Surrogate-model predictions

Calculations on the (N_O + B_Sc) complex in cubic scandium(III) oxide (Ia-3, #206) with ML-HSE06 yield a binding energy of the complex for B_Sc (q = +1) + N_O (q = +4) → (B_Sc-N_O) (q = +5) (positive means attraction) of 2.13 eV.
Calculations on diffusion of interstitial sulfur in orthorhombic yttrium(III) fluoride (q = -2) with ML-predicted r²SCAN yield a migration barrier of 1.15 eV.